According to ML-r2SCAN+rVV10, tetragonal GaSn$_{2}$Bi [P4/mmm, tetragonal] has a permittivity at 633 nm (ε2) of 26.
According to ML-r2SCAN, orthorhombic Mg$_{6}$Au$_{2}$Ta [Immm, orthorhombic] has a permittivity at 633 nm (ε2) of 23.
According to ML-r2SCAN+rVV10, Y12Te3As4Se3S2 [P3m1] has a permittivity at 633 nm (ε2) of 5.
According to ML-r2SCAN, orthorhombic ZrTa$_{14}$Nb [Cmmm, orthorhombic] has a permittivity at 633 nm (ε2) of 6.